Estimates from a network trained on simulations for known or invented materials (not calculations).

Crystal & Symmetry & System & Functional & Remark & Result \\
\hline
SiO2 & I-42d & interstitial silicon & ML-r2SCAN with HSE06 band edges & further charges may be stable & acceptor ionization energy (0/−) 6.12 eV \\
Rb2PbI5 & I4mm & - & ML-r2SCAN+U+rVV10 & - & me* 0.72 m_e \\